## film of ZnF₂(100) on FeF₂(101), lattice match 2
ML-r²SCAN+rVV10 with HSE06 band edges results
VBO (ZnF₂ − FeF₂): -3.41 eV

## film of LaOS(201) on MgAl₂O₄(100)
ML-r²SCAN+rVV10 with HSE06 band edges results
VBO (LaOS − MgAl₂O₄): 3.46 eV

## Fd-3m Ge(100) on Fm-3m Ar(100)
ML-r²SCAN+rVV10 with HSE06 band edges results
VBO (Ge − Ar): 6.36 eV

## film of Ba₂In₂O₅(100) on MgTi₂O₅(001)
ML-r²SCAN+rVV10 with HSE06 band edges results
VBO (Ba₂In₂O₅ − MgTi₂O₅): 2.07 eV

## Fddd Ag2SO4(111) on I41/amd In2S3(001)
ML-r²SCAN+rVV10 with HSE06 band edges results
VBO (Ag₂SO₄ − In₂S₃): -0.21 eV

## P-3m1 MgCl2(0001) on R-3 MgTiO3(0001), fit 2
ML-r²SCAN+rVV10 with HSE06 band edges results
VBO (MgCl₂ − MgTiO₃): -2.35 eV

## film of NaBr(110) on Rb₂S₃(110)
ML-r²SCAN+rVV10 with HSE06 band edges results
VBO (NaBr − Rb₂S₃): -2.34 eV

## film of MoSe₂(0001) on InP(100)
ML-r²SCAN+rVV10 with HSE06 band edges results
VBO (MoSe₂ − InP): -0.40 eV

## C2/c LuNbO4(110) on I4/mcm Ba3SiO5(110)
ML-r²SCAN+rVV10 with HSE06 band edges results
VBO (LuNbO₄ − Ba₃SiO₅): -1.12 eV

## film of MgAs₄(101) on Cu₂ZnSnS₄(100)
ML-r²SCAN+rVV10 with HSE06 band edges results
VBO (MgAs₄ − Cu₂ZnSnS₄): 0.21 eV

## Fm-3m Xe(111) on P63/m Sr3GaN3(0001)
ML-r²SCAN+rVV10 with HSE06 band edges results
VBO (Xe − Sr₃GaN₃): -4.20 eV

## film of MnTe(0001) on Bi₂O₂Te(103)
ML-r²SCAN+rVV10 with HSE06 band edges results
VBO (MnTe − Bi₂O₂Te): -0.10 eV

## film of SnO₂(110) on Si₂N₂O(110)
ML-r²SCAN+rVV10 with HSE06 band edges results
VBO (SnO₂ − Si₂N₂O): -1.29 eV

## P-421m BaSe3(101) on Ibam Ba2ZnSb2(110)
ML-r²SCAN+rVV10 with HSE06 band edges results
VBO (BaSe₃ − Ba₂ZnSb₂): -1.40 eV

## film of monoclinic ZrO₂(110) on hexagonal CdS(11-20)
ML-r²SCAN+rVV10 with HSE06 band edges results
VBO (ZrO₂ − CdS): -1.28 eV

## P21/c La2SiO5(100) on P2/c LuTaO4(010)
ML-r²SCAN+rVV10 with HSE06 band edges results
VBO (La₂SiO₅ − LuTaO₄): 0.82 eV

## film of MgF₂(110) on Cu₃VSe₄(100)
ML-r²SCAN+rVV10 with HSE06 band edges results
VBO (MgF₂ − Cu₃VSe₄): -6.10 eV

## film of AgInS₂(101) on GaAs(110)
ML-r²SCAN+rVV10 with HSE06 band edges results
VBO (AgInS₂ − GaAs): -0.79 eV

## Fm-3m LiCl(100) on Pnma Ca2Si(011)
ML-r²SCAN+rVV10 with HSE06 band edges results
VBO (LiCl − Ca₂Si): -5.46 eV

## film of SrTiO₃(110) on GaPO₄(0001)
ML-r²SCAN+rVV10 with HSE06 band edges results
VBO (SrTiO₃ − GaPO₄): 1.58 eV

## film of La₂Si₂O₇(001) on SrCuAs(0001)
ML-r²SCAN+rVV10 with HSE06 band edges results
VBO (La₂Si₂O₇ − SrCuAs): -5.17 eV

## film of hexagonal BN(0001) on 4H SiC(10-10)
ML-r²SCAN+rVV10 with HSE06 band edges results
VBO (BN − SiC): -0.69 eV

## film of TaBO₄(100) on BaAgSb(0001)
ML-r²SCAN+rVV10 with HSE06 band edges results
VBO (TaBO₄ − BaAgSb): -5.04 eV

## film of Ca₂PI(10-14) on BiOF(001)
ML-r²SCAN+rVV10 with HSE06 band edges results
VBO (Ca₂PI − BiOF): 3.25 eV

## P63/mmc InGaO3(10-10) on I-42d CuGaS2(101)
ML-r²SCAN+rVV10 with HSE06 band edges results
VBO (InGaO₃ − CuGaS₂): -2.12 eV

## I4/mmm Ca2ZnN2(001) on P-4m2 AlInAs2(112) [zincblende (110)]
ML-r²SCAN+rVV10 with HSE06 band edges results
VBO (Ca₂ZnN₂ − AlInAs₂): 0.63 eV

## film of BaCu₄S₃(010) on SnSe₂(0001)
ML-r²SCAN+rVV10 with HSE06 band edges results
VBO (BaCu₄S₃ − SnSe₂): 0.74 eV

## film of InGaN₂(010) [wurtzite (10-10)] on cubic GeTe(110)
ML-r²SCAN+rVV10 with HSE06 band edges results
VBO (InGaN₂ − GeTe): -1.88 eV

## film of SnSe(100) (Pnma) on CaHCl(001)
ML-r²SCAN+rVV10 with HSE06 band edges results
VBO (SnSe − CaHCl): 2.75 eV

## film of WSe₂(0001) on BiPO₄(0001)
ML-r²SCAN+rVV10 with HSE06 band edges results
VBO (WSe₂ − BiPO₄): 2.58 eV

## film of SrZnO₂(001) on WS₂(0001)
ML-r²SCAN+rVV10 with HSE06 band edges results
VBO (SrZnO₂ − WS₂): -1.09 eV

## film of AlInAs₂(100) [zincblende (110)] on InTaO₄(110)
ML-r²SCAN+rVV10 with HSE06 band edges results
VBO (AlInAs₂ − InTaO₄): 3.39 eV